Estimated by a model fitted to DFT

{"formula": "Imm2 Cu2GeTe3(121) on P-62m Pd2Si(11-21)", "xc": "ML-estimated r2SCAN+rVV10", "interfacial work of separation [J m⁻²]": 1.51}